Surrogate-model predictions

CsCl (110) deposited on BaS3 (001) by ML-predicted r2SCAN+rVV10 -> interface separation energy 0.18 J/m²
Zr (0001) coating on TaN-terminated TaN (11−21) (ε-TaN type) by ML-predicted r2SCAN+rVV10 (remark: this method has passed no lab check, and failed one on pairs that react) -> work of interfacial separation per unit area 4.19 J/m²